Estimated by a model fitted to DFT

formula	theory	remark	W_sep [J m⁻²]
hexagonal ZrB₂(112̄0) with a tetragonal InBi(001) overlayer	ML-r2SCAN+rVV10	-	1.49
tetragonal Nb₃B₂(111) with an orthorhombic Cu₃Sn(001) overlayer	ML-r2SCAN+rVV10	-	3.5
cubic RbF(100) with a cubic PbSe(100) overlayer	ML-r2SCAN+rVV10	-	0.3
CrB-type NiB(111) with a hexagonal WC(101̄0) overlayer	ML-r2SCAN+rVV10	-	3.42
cubic LaAlO₃(110) with a C49 ZrSi₂(010) overlayer	ML-r2SCAN+rVV10	this method failed a lab check: work of separation	1.89
monoclinic Bi₂In₄S₉(001) with a CsCl-type TbMg(110) overlayer	ML-r2SCAN+rVV10	this method failed a lab check: work of separation	2.54
hexagonal InGaO₃(112̄0) with an orthorhombic BaMgF₄(010) overlayer	ML-r2SCAN+rVV10	-	0.75
trigonal SrMg₂As₂(101̄1) with a hexagonal TaB₂(0001) overlayer	ML-r2SCAN+rVV10	this method failed a lab check: work of separation	1.61